Output of a DFT surrogate for possibly hypothetical materials (not calculations).

| Crystal | Space group | System | Theory | Average lattice thermal conductivity κ_L at room temperature without isotope scattering (Boltzmann transport equation, r2SCAN) [W/(m·K)] |
|---|---|---|---|---|
| gallium monotelluride | P6₃/mmc, hexagonal | temperature: 300 | ML-r²SCAN+rVV10 | 13 |